## Pca21 HfO2(100) on P63/mmc WS2(0001)
ML-r2SCAN+rVV10 with HSE06 band edges results
band offset VBM(HfO2) − VBM(WS2): -3.01 eV

## tetragonal InGaAs2 (100) [zincblende (110)]/chalcopyrite CuAlTe2 (110)
ML-r2SCAN+rVV10 with HSE06 band edges results
band offset VBM(InGaAs2) − VBM(CuAlTe2): 0.21 eV

## tetragonal ZnF2 (100)/cubic C (111)
ML-r2SCAN+rVV10 with HSE06 band edges results
band offset VBM(ZnF2) − VBM(C): -2.21 eV

## rhombohedral Sr3P2O8 (01-15)/monoclinic Y2SiO5 (10-1)
ML-r2SCAN+rVV10 with HSE06 band edges results
band offset VBM(Sr3P2O8) − VBM(Y2SiO5): -0.24 eV

## cubic ThO2 (110)/tetragonal HgCdTe2 (001) [zincblende (100)]
ML-r2SCAN+rVV10 with HSE06 band edges results
band offset VBM(ThO2) − VBM(HgCdTe2): -2.00 eV

## K2NiF4-type Ba2ZrS4 (001)/scheelite-type SrZnF4 (001)
ML-r2SCAN+rVV10 with HSE06 band edges results
band offset VBM(Ba2ZrS4) − VBM(SrZnF4): 4.11 eV

## trigonal BiPO4 (10-10)/orthorhombic LaScO3 (100)
ML-r2SCAN+rVV10 with HSE06 band edges results
band offset VBM(BiPO4) − VBM(LaScO3): -0.74 eV

## R-3 CaSnF6(01-12) on Fd-3m Ag2MoO4(110), fit 2
ML-r2SCAN+rVV10 with HSE06 band edges results
band offset VBM(CaSnF6) − VBM(Ag2MoO4): -4.53 eV